Machine-learning estimates, not calculations

{"formula": "bulk 2H-MoS2", "case": "nearest-neighbor pair of substitutional Y on the Mo sublattice and a Nb atom occupying a Mo site", "xc": "surrogate HSE06", "neutral binding energy [eV]": -0.08}
{"formula": "ZnTe", "sg": "F-43m", "case": "nitrogen interstitial defect paired with a vanadium interstitial defect", "xc": "ML-estimated HSE06", "binding energy (positive if they attract) (N_i(-1) + vanadium_i(0) → N_i–vanadium_i(-1)) [eV]": 0.61}
{"formula": "B1 MgO", "case": "complex of a Se_O substitution and an extra, interstitial iron atom", "xc": "surrogate HSE06", "remark": "shallow levels aren't counted", "transition level above valence band (+3/+2) [eV]": 1.41}
{"formula": "germanium", "case": "nearest-neighbour configuration of the Ge interstitial and the Li interstitial", "xc": "ML-estimated HSE06", "binding energy for Ge_i(0) + Li_i(+1) → Ge_i–Li_i(+1) [eV]": 0.56}
{"formula": "monoclinic ZrO2", "sg": "P21/c", "case": "C on O's site next to P on Zr's site", "xc": "surrogate HSE06", "binding energy when E_F lies at mid-gap [eV]": 2.45}
{"formula": "silicon", "case": "single Fe interstitial and an extra Ni atom between lattice sites side by side", "xc": "surrogate HSE06", "binding energy (positive if they attract) (between neutral defects) [eV]": 0.18}
{"formula": "diamond", "case": "Sb replacing a C atom beside substitutional P on the C sublattice", "xc": "ML-predicted HSE06", "remark": "shallow levels aren't counted", "ε(0/-1) referenced to the valence band edge [eV]": 4.9}
{"formula": "zinc-blende GaAs", "sg": "F-43m", "case": "Cu occupying one Ga site immediately neighbouring one Ni atom in an interstitial position", "xc": "ML-estimated HSE06", "binding energy (positive if they attract) (Cu_Ga(-2) + Ni_i(0) → Cu_Ga–Ni_i(-2)) [eV]": 0.34}
{"formula": "bulk 2H-WS2", "case": "complex of Cl replacing a S atom and a Li atom occupying a W site", "xc": "ML-estimated HSE06", "charge-conserving binding energy for Cl_S(+1) + Li_W(-2) → Cl_S–Li_W(-1) [eV]": 2.06}
{"formula": "β-Si3N4", "case": "Zr occupying one Si site in the first coordination shell of substitutional Mg on the Si site", "xc": "surrogate HSE06", "energy released by the reaction Mg_Si(-1) + Zr_Si(0) → Mg_Si–Zr_Si(-1) [eV]": 0.17}
{"formula": "zinc-blende CdTe", "case": "Cr interstitial beside Fe at a Cd site", "xc": "ML-HSE06", "binding energy (positive if they attract) (between neutral defects) [eV]": 0.32}
{"formula": "α-SnO", "sg": "P4/nmm", "case": "F_O-Cr_i pair", "xc": "ML-predicted HSE06", "energy released by the reaction F_O(+1) + Cr_i(+1) → F_O–Cr_i(+2) [eV]": -0.15}
{"formula": "β-Ga2O3", "case": "one Cu atom in place of a host Ga atom and an empty O lattice site side by side", "xc": "ML-estimated HSE06", "remark": "shallow levels aren't counted", "distance of the +1/0 level below the conduction band [eV]": 2.33}
{"formula": "hafnon (HfSiO4)", "case": "F at an interstitial site and the Al_Si substitutional defect side by side", "xc": "ML-predicted HSE06", "binding energy when E_F lies at mid-gap [eV]": -0.19}
{"formula": "wurtzite ZnO", "case": "phosphorus in place of one oxygen atom beside a nitrogen atom occupying an oxygen site", "xc": "ML-estimated HSE06", "remark": "shallow levels aren't counted", "ε(+2/+1) above the valence band maximum [eV]": 1.25}
{"formula": "alpha-quartz SiO2", "sg": "P3221", "case": "Y on Si's site next to interstitial Li", "xc": "ML-predicted HSE06", "neutral complex dissociation energy [eV]": 7.01}
{"formula": "wurtzite AlN", "case": "Al vacancy beside P at an Al site", "xc": "surrogate HSE06", "remark": "shallow levels aren't counted", "transition level below conduction band (-1/-3) [eV]": 0.33}
{"formula": "AlAs", "sg": "F-43m", "case": "migration of interstitial germanium, zinc-blende, charge +2", "xc": "surrogate HSE06", "migration barrier [eV]": 1.54}
{"formula": "rutile TiO2", "case": "single C atom replacing O and an interstitial H atom on neighbouring sites", "xc": "ML-HSE06", "pair binding energy at total charge +3 [eV]": 0.68}
{"formula": "Sc2O3", "case": "Sn interstitial in the +4 charge state, bixbyite", "xc": "ML-estimated r2SCAN", "migration barrier [eV]": 2.12}
{"formula": "ferroelectric orthorhombic HfO2", "case": "In_Hf-Zr_Hf complex", "xc": "ML-HSE06", "binding energy for In_Hf(-1) + Zr_Hf(0) → In_Hf–Zr_Hf(-1) [eV]": 0.01}
{"formula": "alpha-quartz GeO2", "sg": "P3121", "case": "As_O-Cl_O pair", "xc": "ML-predicted HSE06", "fixed-charge binding energy for As_O(+3) + Cl_O(+1) → As_O–Cl_O(+4) [eV]": -0.94}
{"formula": "wurtzite BeO", "sg": "P63mc", "case": "H at an interstitial site and one Si atom in place of a host Be atom side by side", "xc": "estimated HSE06", "energy released by the reaction Si_Be(0) + H_i(-1) → Si_Be–H_i(-1) [eV]": 1.32}
{"formula": "Cu2O", "sg": "Pn-3m", "case": "Si_Cu substitutional defect immediately neighbouring the Hf-on-Cu substitution", "xc": "surrogate HSE06", "binding energy (positive if they attract) (Hf_Cu(+1) + Si_Cu(+1) → Hf_Cu–Si_Cu(+2)) [eV]": -0.34}
{"formula": "hexagonal La2O3", "case": "C_O-Ni_i complex", "xc": "ML-predicted HSE06", "remark": "shallow levels aren't counted", "transition level above valence band (-1/-2) [eV]": 3.63}
{"formula": "zinc-blende SiGe", "sg": "F-43m", "case": "nearest-neighbor pair of Pd substituting for Si and B in place of one Si atom, an ordered alloy", "xc": "ML-estimated HSE06", "remark": "shallow levels aren't counted", "-1/-2 thermodynamic level below the CBM [eV]": 0.33}
{"formula": "Mo", "sg": "Im-3m", "case": "Fe_Mo bound to a nearest-neighbour Mo vacancy, bcc", "xc": "estimated r2SCAN", "migration energy [eV]": 1.43}
{"formula": "3C-SiC", "case": "Be occupying one Si site paired with Ga at a site normally held by Si at nearest-neighbour distance", "xc": "ML-HSE06", "neutral-state association energy [eV]": 0.24}
{"formula": "theta-Al2O3", "sg": "C2/m", "case": "Be_Al substitution paired with a Cd_Al substitution", "xc": "surrogate HSE06", "remark": "shallow levels aren't counted", "+1/0 level below the conduction band minimum [eV]": 6.15}
{"formula": "BN", "sg": "F-43m", "case": "vacancy on the boron site beside a fluorine atom occupying a nitrogen site", "xc": "estimated HSE06", "remark": "shallow levels aren't counted", "-1/-2 thermodynamic level (from VBM) [eV]": 3.98}
{"formula": "crystalline InGaZnO4, with Ga and Zn ordered in rows", "case": "single P atom replacing O adjacent to O at an interstitial site", "xc": "estimated HSE06", "neutral-state association energy [eV]": 1.12}
{"formula": "Hf0.5Zr0.5O2 in hafnia's polar orthorhombic form, with Hf and Zr in alternate (001) planes", "case": "H atom at an interstitial site beside a Fe atom at an interstitial site", "xc": "ML-estimated HSE06", "pair binding energy (Fe_i(+3) + H_i(+1) → Fe_i–H_i(+4)) [eV]": -0.39}